Approximate values from a learned model for materials that may not exist (not simulated directly).

Compound	Space group	Functional	Remark	Result
In0.125Al0.75Ga0.125Sb/AlxGa1−xSb (x = 0.25) heterostructure, coherently strained to (110)-oriented GaSb	-	ML-HSE06 with spin–orbit coupling	this method failed a lab check	valence band offset Ev(In0.125Al0.75Ga0.125Sb) − Ev(Al0.25Ga0.75Sb) -0.14 eV
ZrMn6Al6	Immm, No. 71	ML-r2SCAN meta-GGA	-	K0 93 GPa
RbNaCa2Cl6	R3, No. 146	ML-r2SCAN+rVV10	-	effective mass of holes 9.9 m_0
Ge14H10N4O4	P-1, No. 2	ML-r2SCAN+rVV10	-	predicted E_gap 1.09 eV